Rough figures, taken from calculations and perturbed at random.

Entry for monoclinic HgCdO2(11-1) on a tetragonal AlGaAs2(100) [zincblende (110)] substrate: approximate r2SCAN+rVV10 with HSE06 band edges valence band offset of HgCdO2 with respect to AlGaAs2 = -1.89 eV.
In this work, the valence band offset of BaSnO3 with respect to AlWO4 for cubic BaSnO3(110) on a monoclinic AlWO4(20-1) substrate at the approximate r2SCAN+rVV10 with HSE06 band edges level is -0.38 eV.
We report the approximate r2SCAN+rVV10 with HSE06 band edges valence band offset of SiC with respect to LiAlGe for SiC(110) (F-43m) on a half-Heusler LiAlGe(110) substrate as about -1.54 eV.
This section concerns rhombohedral Bi2Te3(0001) on a trigonal Ge2Sb2Te5(0001) substrate, whose valence band offset of Bi2Te3 with respect to Ge2Sb2Te5 in approximate r2SCAN+rVV10 with HSE06 band edges is -0.95 eV.
For the valence band offset of Cu2MgSiSe4 with respect to CaZn2As2 for wurtz-stannite Cu2MgSiSe4(010) on a trigonal CaZn2As2(10-11) substrate, the approximate r2SCAN+rVV10 with HSE06 band edges value is -1.33 eV.
For rhombohedral RbNdS2(0001) on a rhombohedral MoS2(0001) substrate (remark: 4f levels left out), the valence band offset of RbNdS2 with respect to MoS2 expected from approximate r2SCAN+rVV10 with HSE06 band edges is about 0.9 eV.
With the approximate r2SCAN+rVV10 with HSE06 band edges functional, the valence band offset of La3TaO7 with respect to Ag2BaGeS4 for Cmcm La3TaO7(110) on I-42m Ag2BaGeS4(100) works out to -2.45 eV.
The approximate r2SCAN+rVV10 with HSE06 band edges number for the valence band offset of Ca3Ti2O7 with respect to ZnSe of layered perovskite Ca3Ti2O7(100) on a cubic ZnSe(100) substrate is -1.6 eV.
If you need the valence band offset of PdF4 with respect to AgScO2 for orthorhombic PdF4(110) on a rhombohedral AgScO2(0001) substrate, approximate r2SCAN+rVV10 with HSE06 band edges gives about -2.1 eV.
Next is R-3m RbLuS2(10-14) on F-43m BeS(110), where approximate r2SCAN+rVV10 with HSE06 band edges puts the valence band offset of RbLuS2 with respect to BeS at about 1.70 eV.
